These calculated values have been blurred a little, so none is exact.

Method: approximate PBE0; property: binding energy (positive if they attract) (v_Be(-2) + H_i(+1) → v_Be–H_i(-1)); structure: the (H_i + V_Be) complex in bromellite (BeO); value: about 3.6 eV.
The entry for a substitutional P impurity (Ge or Si site) at the Si0.5Ge0.5-on-Si(111) interface (1.95 x 10^14 cm^-2) (remark: the alloy is an ordered stand-in) records the approximate HSE06 energy relative to the main interface site (in place of Si, in the second atomic layer of Si) as about 0.0 eV.
Next is InGaN2(110) [wurtzite (10-10)] with a CaH2(100) overlayer, where approximate r2SCAN+rVV10 with HSE06 band edges puts the conduction offset (film less substrate) at about 1.4 eV.
In this work, the electron barrier from the first layer into the second for Cd0.375Mg0.625Te/Zn0.3125Mg0.6875Te on CdTe(001) at the approximate HSE06 + spin-orbit coupling level is -0.12 eV.
For the nitrogen–vacancy pair moving on the oxygen sublattice in rhombohedral LiTaO3 (+1 charge state), the approximate HSE06 migration barrier (within the (0 0 1) plane) is about 1.81 eV.
The hole barrier from the lower sheet into the upper that approximate r2SCAN+rVV10 with HSE06 band edges assigns to GaTe on Bi2Te3 (remark: this method failed a lab check: barrier for holes) is 0.1 eV.
